Estimated by a model fitted to DFT

cubic diamond (C), Al–F defect pair (Al(C)–F(C))
functional: ML-estimated HSE06
remark: shallow levels aren't counted
trap level Et − Ev (-1/-2): 4.38 eV

AlN, P–C defect pair (P(N)–Cᵢ)
functional: estimated HSE06
remark: shallow levels aren't counted
trap level Et − Ev (-1/-2): 4.03 eV

monoclinic HfZrO₄ (Pc, No. 7), Li–vacancy defect pair (Li(Hf)–Va(Zr)), chemically ordered alloy
functional: ML-estimated HSE06
remark: shallow levels aren't counted
trap level Et − Ev (-4/-5): 2.28 eV

monoclinic InGaZnO₄ (P2/m, No. 10), B–Sc defect pair (B(In)–Sc(Ga)), chemically ordered alloy
functional: ML-estimated HSE06
remark: shallow levels aren't counted
trap level Et − Ev (+2/+1): 0 eV

sapphire (Al₂O₃), Fe–P defect pair (Fe(Al)–P(O))
functional: surrogate HSE06
remark: shallow levels aren't counted
trap level Et − Ev (+2/+1): 2.23 eV

monoclinic HfO₂, O–Y defect pair (O(Hf)–Y(Hf))
functional: estimated HSE06
remark: shallow levels aren't counted
trap level Et − Ev (+2/+1): 0.35 eV

4H-SiC (P63mc), B on C's site next to Li on C's site
functional: ML-estimated HSE06
remark: shallow levels aren't counted
trap level Et − Ev (-2/-3): 2.51 eV

ZnO, vacancy–Co defect pair (Va(Zn)–Coᵢ)
functional: ML-HSE06
remark: shallow levels aren't counted
trap level Et − Ev (+1/0): 1.17 eV

bixbyite In₂O₃ (Ia-3, No. 206), F–Ni defect pair (F(O)–Niᵢ)
functional: ML-estimated HSE06
remark: shallow levels aren't counted
trap level Et − Ev (+3/+2): 1.66 eV

MgO, Sn–vacancy defect pair (Sn(Mg)–Va(O))
functional: estimated HSE06
remark: shallow levels aren't counted
trap level Et − Ev (+4/+3): 1.34 eV

sinoite (Si₂N₂O), F–Ni defect pair (Fᵢ–Niᵢ)
functional: surrogate HSE06
remark: shallow levels aren't counted
trap level Et − Ev (-1/-3): 6.27 eV

β-Ga2O3 (C2/m), Ag on Ga's site next to Mn on Ga's site
functional: ML-estimated HSE06
remark: shallow levels aren't counted
trap level Et − Ev (+1/0): 1.16 eV

Si, O–O defect pair (O(Si)–Oᵢ)
functional: ML-HSE06
remark: shallow levels aren't counted
trap level Et − Ev (+2/+1): 0.16 eV

α-quartz SiO2 (P3221), Be on Si's site next to interstitial H
functional: estimated HSE06
remark: shallow levels aren't counted
trap level Et − Ev (+1/0): 0.83 eV

hexagonal La2O3 (P-3m1), I on O's site next to interstitial H
functional: ML-HSE06
remark: shallow levels aren't counted
trap level Et − Ev (+6/+4): 0.12 eV

wurtzite BeO (P6₃mc, No. 186), B–Fe defect pair (B(Be)–Fe(Be))
functional: surrogate HSE06
remark: shallow levels aren't counted
trap level Et − Ev (-4/-5): 9.19 eV

rhombohedral perovskite LaAlO₃, P–vacancy defect pair (P(O)–Va(Al))
functional: ML-predicted HSE06
remark: shallow levels aren't counted
trap level Et − Ev (+4/+2): 1.77 eV

m-ZrO₂, Mn–N defect pair (Mn(Zr)–N(O))
functional: ML-estimated HSE06
remark: shallow levels aren't counted
trap level Et − Ev (+4/+3): 1.17 eV

zinc-blende SiGe (F-43m), O on Ge's site next to interstitial Na, an ordered alloy
functional: ML-predicted HSE06
remark: shallow levels aren't counted
trap level Et − Ev (+1/0): 0.67 eV

α-CaF₂, Hf–Nb defect pair (Hf(Ca)–Nb(Ca))
functional: surrogate HSE06
remark: shallow levels aren't counted
trap level Et − Ev (+5/+4): 2.68 eV

cassiterite (SnO₂), C–Sb defect pair (C(O)–Sb(Sn))
functional: ML-predicted HSE06
remark: shallow levels aren't counted
trap level Et − Ev (+5/+3): 1.23 eV

tetragonal ZrSiO₄ (I4₁/amd, No. 141), Cl–W defect pair (Cl(O)–W(Si))
functional: ML-predicted HSE06
remark: shallow levels aren't counted
trap level Et − Ev (+1/0): 5.13 eV

antiferrodistortive SrTiO₃, La–Mn defect pair (La(Ti)–Mn(Sr))
functional: ML-estimated HSE06
remark: shallow levels aren't counted
trap level Et − Ev (-1/-2): 2.97 eV

GaAs, C–N defect pair (Cᵢ–Nᵢ)
functional: ML-HSE06
remark: shallow levels aren't counted
trap level Et − Ev (+1/0): 0.71 eV